Neither calculated nor measured, every value below is a machine-learned model's estimate of what the named method would find. Some random noise has been added.

The best-site segregation energy (interface minus semiconductor interior) that estimated r2SCAN assigns to the YSb/Ge(100) interface with the H_i defect (remark: an idealized interface) is -1.2 eV.
This section concerns a single Na interstitial sitting between the Lu$_{3}$Si$_{5}$ film and the Ge(100) surface (remark: an idealized interface), whose best-site segregation energy (interface minus semiconductor interior) in estimated r2SCAN is -1.4 eV.
In the estimated HSE06 description of the P_B-Ni_i associate in cubic BAs (No. 216), the association energy (isolated defects minus complex) for neutral pair from neutral constituents is 1.19 eV.
This section concerns Bi(0001) on HfSi$_{2}$(111) with 2.00 ML of B trapped beneath the film (remark: not checked against measurements), whose work of adhesion (energy per area to part the interface into relaxed surfaces, leaving the impurity where the energy is lower) in estimated r2SCAN is 0.59 J m⁻².
In estimated HSE06, the overall cluster binding energy (all species neutral, positive when more stable than the fully separated parts) associated with a vacant site bordered by two Ga and two As in substitutional positions in diamond cubic Si is about 5.9 eV.
For reference, the estimated HSE06 pairing energy (neutral defects, energy cost of separating the pair) for the Cu-H pair ($\mathrm{Cu_{Ge}}$–$\mathrm{H_{Si}}$) in zinc-blende SiGe (an ordered alloy) is 1.3 eV.
The estimated HSE06 functional places the binding energy (positive if they attract) (between neutral defects) for C on Zn's site next to interstitial Ta in zinc-blende ZnSe (F-43m) at 5.1 eV.
As for a single C interstitial at the Si(111) face beneath a layer of Zr$_{2}$Si (remark: an idealized interface), the interface segregation energy (referenced to the dopant inside the semiconductor, negative if the best interface site attracts it) with estimated r2SCAN comes out at -2.69 eV.
We consider a defect pair of a substitutional gallium impurity and a substitutional nickel impurity (Ga_Ge–Ni_Ge) in diamond-cubic germanium, for which the estimated HSE06 binding energy of the complex (neutral defects, positive means attraction) is 0.08 eV.
